Estimates for ideal, clean interfaces

crystal, theory, remark, work of separation [J/m²]
Nb3Si2(100) (P4/mbm)/TiAl(101) (P4/mmm) interface, ML-estimated r2SCAN+rVV10, -, 3.58
LaGaO3(110) (Pnma)/LaFeO3(110) (Pnma) interface, ML-estimated r2SCAN+rVV10, -, 3.22
R-3c Zr3O(0001) on Fm-3m Na2Te(110), ML-estimated r2SCAN+rVV10, this method failed a lab check: work of separation, 1.13
YSi(111) (Cmcm)/Zr3Te(110) (I-4) interface, ML-estimated r2SCAN+rVV10, -, 2.96
K2SnCl6(111) (Fm-3m)/K3Bi(0001) (P63/mmc) interface, ML-estimated r2SCAN+rVV10, -, 0.67
ZrB2(10-11) (P6/mmm)/TaB2(0001) (P6/mmm) interface, ML-estimated r2SCAN+rVV10, -, 4.51
Ac(110) (Fm-3m)/BaSnO3(110) (Pm-3m) interface, ML-estimated r2SCAN+rVV10, this method failed a lab check: work of separation, 3.16
YRh2(100) (Fd-3m)/ZrGe2(021) (Cmcm) interface, ML-estimated r2SCAN+rVV10, -, 3.12
TbHg(100) (Pm-3m)/Li2CN2(101) (I4/mmm) interface, ML-estimated r2SCAN+rVV10, this method failed a lab check: work of separation, 0.87
YGe(111) (Cmcm)/Ag(100) (Fm-3m) interface, ML-estimated r2SCAN+rVV10, -, 1.84
Pt(001) on a CoSi(001) (FeSi structure) substrate, ML-estimated r2SCAN+rVV10, "this method has passed no lab check, and failed one on pairs that react", 4.18
HoRh(100) (Pm-3m)/Ta3Al2C(110) (P4132) interface, ML-estimated r2SCAN+rVV10, -, 4.69
Fd-3m ZnCr2O4(100) on P63mc InN(11-20), ML-estimated r2SCAN+rVV10, -, 2.28
HfSiS(001) (P4/nmm)/SrTl(110) (Pm-3m) interface, ML-estimated r2SCAN+rVV10, -, 0.84
Ni3B(001) (Pnma)/NiSi(001) (Pnma) interface, ML-estimated r2SCAN+rVV10, -, 5.2
Ti(0001) on a C-terminated W2C(110) (ζ-Fe2N structure) substrate, ML-estimated r2SCAN+rVV10, "this method has passed no lab check, and failed one on pairs that react", 5.37
R-3c Ni3C(01-12) on P42/mnm TaO2(100), ML-estimated r2SCAN+rVV10, -, 1.91
AgYTe2(001) (P-421m)/IrF3(10-14) (R-3c) interface, ML-estimated r2SCAN+rVV10, -, 2.23
Au(110) (Fm-3m)/BaNbO3(110) (Pm-3m) interface, ML-estimated r2SCAN+rVV10, -, 1.62
Bi(0001) on a TiSi-terminated Ti5Si3(0001) (Mn5Si3 structure) substrate, ML-estimated r2SCAN+rVV10, "this method has passed no lab check, and failed one on pairs that react", 1.22
Sb2AsS2(20-1) (C2/m)/BaTiO3(110) (P4mm) interface, ML-estimated r2SCAN+rVV10, -, 0.5
Ti2GaN(0001) (P63/mmc)/BAsO4(100) (I-4) interface, ML-estimated r2SCAN+rVV10, this method failed a lab check: work of separation, 3.98
LaPt2(111) (Fd-3m)/Ba2PCl(0001) (R-3m) interface, ML-estimated r2SCAN+rVV10, this method failed a lab check: work of separation, 0.68
NdMg2(111) (Fd-3m)/PrAlO3(0001) (R-3c) interface, ML-estimated r2SCAN+rVV10, this method failed a lab check: work of separation, 1.6
Zr2Ni(110) (I4/mcm)/Nb3B2(111) (P4/mbm) interface, ML-estimated r2SCAN+rVV10, -, 4.64
I41md TaAs(103) on R-3m As(0001), ML-estimated r2SCAN+rVV10, -, 0.6
Pt2Si(101) (I4/mmm)/Ru2Si(001) (Pnma) interface, ML-estimated r2SCAN+rVV10, -, 3.01
Pnma YF3(101) on R-3m Sr2NI(0001), ML-estimated r2SCAN+rVV10, -, 0.5
LaRh(010) (Cmcm)/NdCd(110) (Pm-3m) interface, ML-estimated r2SCAN+rVV10, -, 1.5
Ni3Sn4(100) (C2/m)/CaSe(100) (Fm-3m) interface, ML-estimated r2SCAN+rVV10, this method failed a lab check: work of separation, 1.21
Al(111) on a Ti2N(110) (anti-rutile structure) substrate, ML-estimated r2SCAN+rVV10, "this method has passed no lab check, and failed one on pairs that react", 3.05
Pm-3m LaZn(110) on Pmmn CuTe(001), ML-estimated r2SCAN+rVV10, -, 1.39